Rough figures, taken from calculations and perturbed at random

formula & symmetry & system & method & remark & result \\
\hline
monoclinic hafnium oxide & P21/c & S on the O site paired with Sn on the Hf site & approximate hybrid DFT (HSE06) & a level of S_O–Sn_Hf may be missing & pair binding energy ((S_O–Sn_Hf)^{+4} from S_O^{+4} + Sn_Hf^{0}, > 0 is attractive) 0.41 eV \\
wurtzite GaN & P63mc & Ca on Ga's site next to Li on Ga's site & approximate hybrid DFT (HSE06) & the host may rearrange around Ca_Ga–Li_Ga(+1) & pair binding energy ((Ca_Ga–Li_Ga)^{+1} from Ca_Ga^{0} + Li_Ga^{+1}, > 0 is attractive) 1.54 eV \\
4H-SiC & P63mc & C on Si's site next to O on C's site & approximate hybrid DFT (HSE06) & - & pair binding energy ((C_Si–O_C)^{+2} from C_Si^{0} + O_C^{+2}, > 0 is attractive) 1.32 eV \\
quartz (silica) & P3221 & Al on the Si site paired with interstitial H & approximate hybrid DFT (HSE06) & - & pair binding energy (neutral pair from neutral constituents, > 0 is attractive) 5.89 eV \\
alpha-alumina & R-3c & C on the O site paired with La on the Al site & approximate hybrid DFT (HSE06) & - & pair binding energy (neutral pair from neutral constituents, > 0 is attractive) 1.22 eV \\
diamond cubic silicon & - & Au substitutional paired with interstitial Fe & approximate hybrid DFT (HSE06) & - & pair binding energy (p-type limit, EF = Ev, > 0 is attractive) 0.44 eV \\
β-gallium oxide & C2/m & S on the O site paired with Zn on the Ga site & approximate hybrid DFT (HSE06) & - & pair binding energy ((S_O–Zn_Ga)^{-1} from S_O^{0} + Zn_Ga^{-1}, > 0 is attractive) 0.25 eV \\